Al3Sc(111)/polar orthorhombic hafnia-structured HfO2(110) stack by ML-r²SCAN+rVV10 (remark: this method failed a lab check) => separation work 1.6 J m⁻²
ScHfZrRh (space group P4mm, No. 99) by ML-DFT (r2SCAN) => shear modulus 49 GPa
AgGeAsO6 (space group P312, No. 149) by ML-hybrid DFT (HSE06) => predicted VBM–CBM gap 1.5 eV
MgCd2Zn2S5 (space group I-4m2), (001) surface by ML-DFT (r2SCAN) => valence band maximum below the vacuum level 6.0 eV
Ni(111)/TiSi(110) stack by ML-r²SCAN+rVV10 (remark: this method failed a lab check) => separation work 3.8 J m⁻²
CoRu2Cu9 (space group P4/mmm, No. 123) by ML-DFT (r2SCAN) => shear modulus 61 GPa
La2Al14Si6Au3 (space group P6/m, No. 175) by ML-DFT (r2SCAN) => intraband plasma frequency 3.1 eV
Zn6RuRh (space group I4/mcm, No. 140) by ML-DFT (r2SCAN) => Drude plasma frequency calculated with r2SCAN 4.4 eV